Estimates, from a fitted model

For each compound: ML-estimated bandgap [eV]; ML-estimated melting point [K]; ML-estimated highest zone-center phonon frequency [wavenumbers]; ML-estimated ΔH_f [eV/atom]
CuInO0.35S1.65 is 1.42, 1303, 499, -0.70
Ru2Te0.15W0.85O6 is 0.77, 1632, 832, -1.46
Ag3LiSe4Ti is 1.71, 1065, 360, -0.69
Cd4Ga5O12Rb is 2.85, 1621, 741, -1.89
SrNb4O8 is 0.42, 2084, 752, -2.85
RbSm0.92Gd0.08GeSe4 is 2.21, 1199, 289, -1.32
Ag0.15Sb0.5Bi1.5Se3 is 0.67, 936, 193, -0.29
LuSO4 is 7.89, 1522, 1140, -2.70
BaTi2TeO8 is 3.21, 1600, 882, -2.69
Ba1.724H2.447Br0.4Cl0.6 is 3.25, 1099, 961, -1.29
Pbca BaCrH2O5 is 2.72, 829, 2164, -1.92
WS1.5Se0.5 is 1.95, 1619, 436, -0.84
La0.24Ga0.76N is 3.01, 1920, 724, -0.87
Pb0.99Ba0.01F2 is 5.83, 1086, 265, -2.37
V0.1Ti0.9O2 is 2.80, 1938, 843, -3.20
K0.3Rb1.7Mo3Se3O16 is 3.08, 899, 993, -1.63
AsB6Ge is 2.85, 1936, 941, -0.15
P21/c Sr2LaNbO6 is 3.95, 2470, 747, -3.35
Ba0.3Sr0.7H2CSO3F is 5.32, 727, 2967, -1.85
CuIn2Se4 is 0.98, 1152, 216, -0.55
Bi0.08Sb1.92S3 is 1.59, 832, 334, -0.28
Ba2InO6P is 3.97, 1870, 934, -2.84
Mg2Zr3Tl4Se10 is 1.19, 1316, 277, -1.18
ZnO0.4Se0.6 is 2.32, 1601, 468, -1.19
Cs1.8I0.2P3 is 1.71, 969, 531, -0.64
Ga0.7In1.3Se3 is 2.05, 1153, 269, -0.71
Ir5P6Sn2 is 0.77, 1607, 472, -0.58
AgAlCd2Te4 is 1.63, 1159, 302, -0.45
KBi0.96Sb0.04S2 is 1.28, 1118, 256, -0.80
CuAlGeS4 is 2.60, 1213, 449, -0.77
CuInS3Tl is 1.39, 974, 334, -0.52
GeSb4Se7 is 0.79, 858, 216, -0.27